A fitted model's guesses for real and hypothetical materials

We ran ML-HSE06+SOC on Ge/Al0.625Ga0.375As0.875Sb0.125 on Ge(001) (remark: this method failed a lab check) and found that its electron barrier from the first layer into the second is 0.19 eV.

We ran ML-r²SCAN+rVV10 with HSE06 band edges on an O-on-Te substitution in GaTe (space group P6₃/mmc, hexagonal) (defect formation energy minimized over growth conditions) (remark: further charges may be stable) and found that its formation energy with Fermi level in mid gap is 1.40 eV.

When the Mn–Cr antisite pair in MnCr (space group Pm3̄m, cubic) (charge: 0) is calculated with ML-r2SCAN, the energy to exchange two nearby atoms is 0.21 eV.

When H in an interstitial position in CdSb₂ (space group I4₁22, tetragonal) is calculated with an ML model of the study of a defect (r²SCAN+rVV10, against HSE06's band edges) (remark: further charges may be stable), the defect's formation energy in mid-gap, under the growth that favours it is 1.13 eV.

When migration of the Ga vacancy in Ga₂Mn (space group P6₂22, hexagonal) (path: the easiest) is calculated with ML-r²SCAN on a learned potential's paths, the migration barrier is 0.29 eV.

When a-Sc₀.₇Hf₀.₃O₁.₆₅ on top of GaN is calculated with ML-r²SCAN with hybrid band edges (remark: a learned potential made the glass; this method failed a lab check), the electron barrier is 1.76 eV.

We ran ML-r2SCAN on melt-quenched amorphous Al₀.₅₆Ta₀.₂₇Ti₀.₁₇O₁.₈₅₅ (remark: a learned potential made the glass) and found that its static dielectric constant is 13.6.

We ran ML-r2SCAN on the (210) facet of Nb₂YBaO₃N₃ (space group Pmc2₁, orthorhombic) and found that its ionization potential is 4.84 eV.

When the crystalline MnTiN₂/a-HfO₂ interface, with 7 O/nm² at the interface is calculated with ML-r2SCAN (remark: a learned potential made the glass; this method failed a lab check), the effective work function is 5.20 eV.

We ran ML-r2SCAN on NiPdCuAl (space group I-4m2) and found that its predicted band gap is 0.00 eV.

When CuHScO₃·2H₂O (space group P2₁2₁2₁, orthorhombic) is calculated with ML-r2SCAN, the hole mass is 15.3 m_e.

When melt-quenched amorphous Nb₀.₅₃W₀.₄₇O₂.₇₃₅ is calculated with ML-r²SCAN+rVV10 (remark: a learned potential made the glass), the Young's modulus is 43.1 GPa.

We ran ML-r2SCAN on Al₁₃Au₃O₂₆H₁₀ (space group R3̄m, rhombohedral) (remark: without LO-TO splitting) and found that its highest zone-center phonon is 2351 cm-1.

When amorphous Ti67Al16Lu12Nb5 oxide is calculated with ML-r²SCAN with HSE06's shift (remark: a learned potential made the glass; this method failed a lab check), the predicted Tauc gap is 4.14 eV.

When CuS (space group P3̄m1, trigonal) is calculated with ML-r2SCAN, the formation energy is -0.22 eV/atom.

When the Fm3̄m SrCl₂(111)/P4₂/mnm MgH₂(101) heterointerface, coincidence cell 2 is calculated with ML-r²SCAN+rVV10 with HSE06 band edges, the valence offset (film less substrate) is -1.35 eV.

We ran ML-r²SCAN+rVV10 with HSE06 band edges on R3̄m PdCoO₂(0001)/P4₂/mnm CoF₂(101) (remark: this method failed a lab check) and found that its electron barrier is 2.78 eV.

We ran ML-HSE06 on Cu in an interstitial position in cubic diamond (C) (remark: further charges may be stable) and found that its transition level above valence band (0/-1) is 4.48 eV.

When AgYTeSe (space group Cmm2, orthorhombic) is calculated with ML-r2SCAN, the bulk modulus is 53 GPa.

We ran ML-r²SCAN+rVV10 on TaMg₂N₂ (space group P6₃/mmc, hexagonal) and found that its predicted band gap is 0.00 eV.

We ran ML-r²SCAN and r²SCAN+rVV10 on AgGa₂CsTe₄ (space group Cm, monoclinic) and found that its static dielectric constant is 11.3.

We ran ML-r2SCAN on the (101̄3) facet of LaSF (space group P6̄m2, hexagonal) (from the bulk band edges) and found that its ionization potential is 5.46 eV.

We ran ML-r²SCAN+rVV10 with HSE06 band edges on the CuZn(110)/WO₃(001) interface and found that its electron barrier is 0.22 eV.

We ran ML-HSE06 on the (213) facet of xenotime-type GdAsO₄ (from the bulk band edges) and found that its ionization potential is 8.83 eV.